# Surrogate-model predictions for possibly hypothetical materials

With ML-r²SCAN, we obtain for NaLuGe2Te6 (C2/c) an electron effective mass of 0.51 mₑ.
With ML-r²SCAN, we obtain for Ba2MgIn2O6 (I4/mmm) an electron effective mass of 0.35 mₑ.
Calculations on C4H16As2N2O8 (P21/c) with ML-r²SCAN+rVV10 yield an electron effective mass of 0.91 mₑ.
Calculations on Fr2NbCl6 (Fm-3m) with ML-r²SCAN+rVV10 yield an electron effective mass of 5.3 mₑ.
Calculations on CuH18C12N4O3 (P-4) with ML-r²SCAN+rVV10 yield an electron effective mass of 30 mₑ.
Calculations on MgPt(NH3)4(C2O4)2·4H2O (Immm) with ML-r²SCAN+rVV10 yield an electron effective mass of 7.7 mₑ.
Calculations on Li7NbN4 (P42/nmc) with ML-r²SCAN yield an electron effective mass of 1.04 mₑ.
With ML-HSE06 with spin-orbit coupling where it matters, over all directions, we obtain for WTe3O12 (Pc) an electron effective mass of 0.59 mₑ.
With ML-r²SCAN+rVV10, we obtain for Li3Au3SeS3 (R-3) an electron effective mass of 0.50 mₑ.
Calculations on K9Y3Sb6TeO21 (P1) with ML-r²SCAN yield an electron effective mass of 1.18 mₑ.
Calculations on Mn3AlCuBi2O10 (P-1) with ML-r²SCAN+U yield an electron effective mass of 2.71 mₑ.
With ML-r²SCAN+rVV10, we obtain for C4H10N16O8 (P-1) an electron effective mass of 12.7 mₑ.
Calculations on Mg4AsPI2 (I-4) with ML-r²SCAN+rVV10 yield an electron effective mass of 0.28 mₑ.
Calculations on CsSbCl4F2 (P42/m) with ML-r²SCAN+rVV10 yield an electron effective mass of 1.05 mₑ.
Calculations on C13H8InF3N2O3S2 (P-1) with ML-r²SCAN+rVV10 yield an electron effective mass of 6.7 mₑ.
With ML-HSE06 with spin-orbit coupling where it matters, over all directions, we obtain for beryllium sulfide (BeS) (F-43m) an electron effective mass of 0.37 mₑ.